Machine-learning estimates for materials that may not exist (not first-principles results).

ML-DFT-r2SCAN run on Hf3SiC2 (P63/mmc), (0001) surface finished: surface energy σ = 2.47 J/m2
ML-DFT-HSE06 run on Ba2Sn (Pnma), Ba interstitial (Ba_i) (remark: further charges may be stable) finished: (0/+1) CTL above the VBM = 0.29 eV
ML-r2SCAN+rVV10 with HSE06 band edges run on cubic CuI(110) covered by SrHCl(001) finished: barrier height for holes going from SrHCl to CuI = -1.28 eV
ML-r2SCAN+rVV10 with HSE06 band edges run on KBr(001)/Fe(110) interface finished: electron barrier height = 1.86 eV